| Formula | Space group | Case | Functional | Remark | Result |
|---|---|---|---|---|---|
| Ba4P2S | No. 62 | - | ML-r2SCAN | without LO-TO splitting | highest optical phonon frequency at Γ 261 cm^-1 |
| In0.6875Al0.0625Ga0.25As/Al0.9375Ga0.0625As0.5Sb0.5 on GaAs(001) | - | - | ML-HSE06 with spin–orbit coupling | this method failed a lab check | valence band offset ΔEv (positive if lower in Al0.9375Ga0.0625As0.5Sb0.5) 0.0 eV |
| F5OSn2 | No. 12 | (11-2)-oriented surface, from the bulk band edges | ML-HSE06 | - | ionization potential 8.6 eV |
| ordered Hg0.5Mg0.5S | No. 62 | - | ML-r²SCAN+rVV10 | - | estimated energy gap 1.8 eV |